Within ML-r2SCAN+rVV10, V7SbO20 (P1) is found to have an elastic constant (C66) of 48.3 GPa.
Within ML-r2SCAN+U, monoclinic NiP2O7 (P21) is found to have an elastic constant (C66) of 64.1 GPa.
Within ML-r2SCAN+rVV10, monoclinic BaLa2Ga2As4 (C2/c) is found to have an elastic constant (C66) of 32.4 GPa.
Within ML-r2SCAN, triclinic NaAg7Al8O16 (P1) is found to have an elastic constant (C66) of 37.9 GPa.
Within ML-r2SCAN+rVV10, monoclinic BaGa4Se7 (BGSe) (Pc) is found to have an elastic constant (C66) of 16.5 GPa.
Within ML-r2SCAN+rVV10 and r2SCAN, tetragonal Ag2CdSnTe4 (I-42m) is found to have an elastic constant (C66) of 18.2 GPa.
ZrTi2Mn9 (C2/m) was studied in ML-r2SCAN, where its elastic constant (C66) equals 76.6 GPa.
Within ML-r2SCAN, orthorhombic Zr2Rh3Ge5 (Ibam) is found to have an elastic constant (C66) of 61.4 GPa.